| Crystal | Functional | Remark | Dielectric constant κ (static) |
|---|---|---|---|
| glassy SiZrSrO$_{x}$ (Si:Zr:Sr = 44:40:16) | ML-r²SCAN | a learned potential made the glass | 11 |
| amorphous Zn76N16In8 oxide | ML-r²SCAN | a learned potential made the glass | 13 |
| amorphous Zn59Ge19Hf15Sn7 oxide | ML-r²SCAN | a learned potential made the glass | 13 |
| glassy Si-W-O-N (cation ratio Si:W = 88:12, N/(N+O) = 0.42) | ML-r²SCAN | a learned potential made the glass | 6.8 |